According to ML-r²SCAN+rVV10 shifted to the HSE06 gap, cubic CsMgTlTe (F-43m, No. 216) has an ideal solar cell efficiency for a 0.5 μm thick absorber with direct absorption only of 21.3 %.